Estimates for ideal, clean interfaces

crystal, method, remark, interface separation energy [J m⁻²]
Hf₂Ge(101) [I4/mcm]/Sr₃SnO(100) [Pm3̄m], ML-r²SCAN+rVV10, -, 1.63
Nb₃B₂(100) [P4/mbm]/Ag₂SeO₄(001) [Fddd], ML-r²SCAN+rVV10, this method failed a lab check: work of separation, 4.21
WSi₂(110) [I4/mmm]/HfC(100) [Fm3̄m], ML-r²SCAN+rVV10, -, 2.82
Ir(100) [Fm3̄m]/CuAlTe₂(001) [I4̄2d], ML-r²SCAN+rVV10, this method failed a lab check: work of separation, 3.31
ScPt(111) [Pm3̄m]/TaIr₃(111) [Pm3̄m], ML-r²SCAN+rVV10, -, 3.72
Fm-3m ScSb(100) on P63/mmc Co(10-10), ML-r²SCAN+rVV10, -, 2.41
ScAs(100) [Fm3̄m]/Pd₄Se(001) [P4̄2₁c], ML-r²SCAN+rVV10, -, 2.47
YMg(100) [Pm3̄m]/ScTe(101̄1) [P6₃/mmc], ML-r²SCAN+rVV10, -, 1.64
Cs₂PtCl₆(110) [Fm3̄m]/BaSnO₃(110) [Pm3̄m], ML-r²SCAN+rVV10, -, 0.32
Fm-3m YP(100) on Pm-3m KZnF3(100), ML-r²SCAN+rVV10, this method failed a lab check: work of separation, 1.24
ZrRh₃(111) [Pm3̄m]/RhSi(111) [P2₁3], ML-r²SCAN+rVV10, -, 4.12
La(100) [Fm3̄m]/CoSi₂(111) [Fm3̄m], ML-r²SCAN+rVV10, -, 3.24
Na(100) [Im3̄m]/YGe₃(001) [Cmcm], ML-r²SCAN+rVV10, -, 1.1
Na₂Te(111) [Fm3̄m]/PbSe(110) [Fm3̄m], ML-r²SCAN+rVV10, -, 0.4
P4/mmm FeNi(100) on I4/mmm TiAl3(001), ML-r²SCAN+rVV10, -, 3.97
Cmcm VB(010) on Fm-3m Au(111), ML-r²SCAN+rVV10, -, 3.56